Q: What does ML-r2SCAN+rVV10 give for Na(110) on Si-ended V3Si(111) (A15 structure)?
A: The equilibrium interfacial distance d0 is 2.07 Å.

Task: estimate the ML-r2SCAN+rVV10 result for a film of Al (111) on BeO (10−10).
Answer: equilibrium interfacial distance d0 2.44 Å

Task: estimate the ML-r2SCAN+rVV10 result for a film of Bi (0001) on polar orthorhombic hafnia-type ZrO2 (110).
Answer: equilibrium interfacial distance d0 2.52 Å

Task: estimate the ML-r2SCAN+rVV10 result for CoAl(110) on SiO2(101) (α-cristobalite structure).
Answer: equilibrium interfacial distance d0 2.44 Å

Task: estimate the ML-r2SCAN+rVV10 result for Nb(110) on NbN(001) (rock salt structure).
Answer: equilibrium interfacial distance d0 2.01 Å

Q: What does ML-r2SCAN+rVV10 give for a film of Ca (111) on bixbyite-type In2O3 (110)?
A: The equilibrium interfacial distance d0 is 1.25 Å.

Task: estimate the ML-r2SCAN+rVV10 result for a film of CuPd (110) on ZrO2-terminated BaZrO3 (001).
Answer: equilibrium interfacial distance d0 2.25 Å

Q: What does ML-r2SCAN+rVV10 give for a film of Y (0001) on Si2N2O (010)?
A: The equilibrium interfacial distance d0 is 1.70 Å.

Q: What does ML-r2SCAN+rVV10 give for a film of TiAl (101) on La2SiO5 (100)?
A: The equilibrium interfacial distance d0 is 1.91 Å.

Task: estimate the ML-r2SCAN+rVV10 result for CuAu(101) on VN(001) (rock salt structure).
Answer: equilibrium interfacial distance d0 2.33 Å

Task: estimate the ML-r2SCAN+rVV10 result for a film of Y (0001) on Zr-terminated ZrB2 (0001).
Answer: equilibrium interfacial distance d0 2.97 Å

Q: What does ML-r2SCAN+rVV10 give for Pd(001) on HfN(110) (rock salt structure)?
A: The equilibrium interfacial distance d0 is 2.04 Å.